amorphous Al58Si26Ti16 oxide; ML-r2SCAN (remark: a learned potential made the glass); predicted gap with tail states 3.15 eV
Al0.6875Ga0.3125As/AlAs0.8125P0.1875 on InP(001); ML-HSE06 + SOC (remark: this method failed a lab check); electron barrier from the first layer into the second -0.21 eV
Nb2SnFeN2 in Amm2; ML-r2SCAN; bulk modulus 169 GPa
amorphous Sb22Sn6Ge8Te64; ML-r2SCAN with HSE06's shift (remark: a learned potential made the glass; this method failed a lab check); predicted Tauc gap 0.51 eV
O6 Sc1 Se1 Y1(0001) surface in P-31c, from the bulk band edges; ML-r2SCAN+U; ionization energy 7.25 eV
Ag1 As2 La2 O2 Pd1(001) surface in P-4m2; ML-r2SCAN; work function 4.64 eV
Al1 Mg1 O4 Ru1 in Imma; ML-r2SCAN; shear modulus 81 GPa
C1 N1 Sb2 Ti4 in P-3m1; ML-r2SCAN; shear modulus 60 GPa